Estimated by a model fitted to DFT

ML-HSE06 run on polar orthorhombic HfO2 [Pca21], complex formed by a N substitutional on O and an As substitutional on Hf (remark: shallow levels aren't counted) finished: E(2-/0) - E_VBM = 3.85 eV